Source of all values: a machine-learned model estimating the named method's output, not calculations or measurements. Some random noise has been added.

Note that the surrogate r2SCAN relaxed separation work for Cu(111) on corundum-type In2O3(01-12) with O at a dose of 5.5e14 cm^-2 between them (remark: not checked against measurements) is 1.07 J m⁻².
For K(110) deposited over 7.8e14 atoms/cm² of B on Ti-terminated Ti2AlN(0001) (remark: not checked against measurements), we find the surrogate r2SCAN relaxed work of separation (impurity left on the energetically preferred surface) to be 1.3 J m⁻².
As for the Na(110)/LaAlO3(11-20) interface with 6.2 atoms of Ti per square nanometre (remark: not checked against measurements), the relaxed work of adhesion with surrogate r2SCAN comes out at 0.9 J m⁻².
This section concerns an overlayer of Sn(100) on TiSi(210) with N at an areal density of 2.7 nm^-2 at the buried interface (remark: this method has passed no lab check, and failed one on pairs that react), whose relaxed film-substrate work of separation in surrogate r²SCAN+rVV10 is about 1.20 J m⁻².
Surrogate r2SCAN relaxed work of separation (impurity left on the energetically preferred surface) for the Sn(100)/Mo2N(100) junction incorporating an amount of Cl equivalent to 0.30 ML (remark: not checked against measurements): about 0.9 J m⁻².
Within the surrogate r2SCAN approximation, the work of separation (relaxed, with the impurity staying on whichever surface gives the lower energy) for Cu3Au(111)/VB(101) with B at a dose of 8.9e14 cm^-2 between film and substrate (remark: not checked against measurements) takes the value about 2.7 J m⁻².
[surrogate r2SCAN] The work of separation for the Ni(111)/rock salt-type TaN(001) junction incorporating 3/4 ML of Cl (remark: not checked against measurements) is about 1.83 J m⁻².
Checked the surrogate r²SCAN+rVV10 work of separation (relaxed separated slabs minus the joined interface, per unit area, with the impurity on its preferred side) for the Pd(111)/BaO(001) interface with S at 7.0 atoms per nm² (remark: this method failed a lab check: a work of adhesion's change between two substrates) and got 0.85 J m⁻².
Result for W(110) in contact with TiN(110) across an interface containing N at an areal density of 13.2 nm^-2 (remark: not checked against measurements), surrogate r2SCAN level, relaxed separation work (lower of the values for leaving the impurity on the film or on the substrate): 2.3 J m⁻².
In the case of the interface between Al3Sc(111) and WSi-terminated W5Si3(110) containing 1/4 ML of Mg (remark: this method has passed no lab check, and failed one on pairs that react), the impurity-modified work of separation from surrogate r²SCAN+rVV10 is 2.2 J m⁻².
Question: For an interface holding O at 0.42 monolayer coverage between TiN(001) and CoSi(110) (remark: not checked against measurements), what is the interfacial work of separation in surrogate r2SCAN? Answer: about 1.17 J m⁻².
Note that the surrogate r²SCAN+rVV10 relaxed film-substrate work of separation for the interface between K(110) and YB6(111) containing 3.00 ML of Al (remark: this method has passed no lab check, and failed one on pairs that react) is 1.0 J m⁻².
System: YF3(010) covered first with F at 0.12 monolayer coverage and then with NiAl(110) (remark: this method failed a lab check: a work of adhesion's change between two substrates); functional: surrogate r²SCAN+rVV10; work of separation (relaxed, with the impurity staying on whichever surface gives the lower energy): 0.6 J m⁻².
For the interfacial work of separation for an overlayer of Ag(111) on ε-TaN-type TaN(10-11) with 7.2e14 C atoms per square centimetre at the buried interface (remark: not checked against measurements), the surrogate r2SCAN value is 1.1 J m⁻².
The surrogate r2SCAN data give the relaxed interfacial work of separation for Ga(010) bonded to Y2O3(110) with H at a coverage of 3/4 ML in between (remark: not checked against measurements) as 0.5 J m⁻².
